Estimated by a model fitted to DFT

cubic HfW2(111) on a cubic Li2S(111) substrate; estimated r²SCAN+rVV10 (remark: this method failed a lab check: work of separation); work of separation per unit area: 1.16 J m⁻²
V(110)/CoSi(001) (FeSi type); estimated r²SCAN+rVV10 (remark: this method has passed no lab check, and failed one on pairs that react); interface separation energy: 4.96 J m⁻²
cubic CoSi2(110) on a cubic HfRu(100) substrate; estimated r²SCAN+rVV10; work of separation per unit area: 4.53 J m⁻²
cubic Nb3Pt(110) on a cubic Laves phase NdMg2(110) substrate; estimated r²SCAN+rVV10; work of separation per unit area: 3.32 J m⁻²
Pm-3m TbMg(110) on Pnma Ni3B(011); estimated r²SCAN+rVV10; work of separation per unit area: 3.67 J m⁻²
B2 NdZn(100) on a tetragonal SrTiN2(001) substrate; estimated r²SCAN+rVV10 (remark: this method failed a lab check: work of separation); work of separation per unit area: 1.25 J m⁻²
Pt(111) on LiYF4(101) (scheelite structure); estimated r²SCAN+rVV10 (remark: this method failed a lab check: a work of adhesion's change between two substrates); interface separation energy: 0.53 J m⁻²
tetragonal CoPt(101) on a hexagonal WS2(0001) substrate; estimated r²SCAN+rVV10 (remark: this method failed a lab check: work of separation); work of separation per unit area: 0.99 J m⁻²
TiN(001)/N-ended Ti3AlN(111) (antiperovskite type); estimated r²SCAN+rVV10 (remark: this method has passed no lab check, and failed one on pairs that react); interface separation energy: 2.14 J m⁻²
tetragonal Si3Ge(112) [diamond structure (110)] on an orthorhombic CaTiO3(001) substrate; estimated r²SCAN+rVV10; work of separation per unit area: 1.83 J m⁻²
β-Co(111) on a cubic LaZn(100) substrate; estimated r²SCAN+rVV10; work of separation per unit area: 3.15 J m⁻²
D0a Cu3Al(001) on a face-centered cubic Au(111) substrate; estimated r²SCAN+rVV10; work of separation per unit area: 2.79 J m⁻²
3C-Ag(110) on a tetragonal AcOCl(001) substrate; estimated r²SCAN+rVV10 (remark: this method failed a lab check: work of separation); work of separation per unit area: 0.5 J m⁻²
Fm-3m TiC(100) on Pm-3m TiTc(110); estimated r²SCAN+rVV10; work of separation per unit area: 4.1 J m⁻²
orthorhombic LaGaO3(100) on a monoclinic SrNb2O6(010) substrate; estimated r²SCAN+rVV10; work of separation per unit area: 2.08 J m⁻²
TiSi2(010) [Fddd] on a pyrochlore Bi2Ru2O7(111) substrate; estimated r²SCAN+rVV10; work of separation per unit area: 3.17 J m⁻²